Estimates, from a fitted model

Columns: ML-estimated bandgap [electron-volts]; ML-estimated thermal conductivity [W/(cm K)]; ML-estimated formation enthalpy [eV/atom]; ML-estimated Young's modulus [gigapascals]; ML-estimated highest phonon frequency [cm⁻¹]
ZnGaNi<sub>2</sub>H<sub>7</sub> is 2.64 0.158 -0.04 79 1600
Ca<sub>3.52</sub>Ho<sub>0.48</sub>Bi<sub>3</sub> is 0.35 0.0093 -0.99 57 200
Be<sub>2.1</sub>Mg<sub>0.9</sub>Sb<sub>2</sub> is 0.57 0.057 -0.16 77 430
Tm<sub>5</sub>Sb<sub>2</sub>O<sub>12</sub> is 4.69 0.0188 -3.24 217 810
Cu0.25Ag0.75ScTe2 is 0.70 0.0092 -0.91 56 230
BaMnY2S5 is 1.93 0.0115 -2.10 82 380
AgCoAsS<sub>3</sub> is 1.55 0.0064 -0.30 51 420
Ba<sub>2</sub>PtTiO<sub>6</sub> is 2.04 0.0309 -2.61 179 710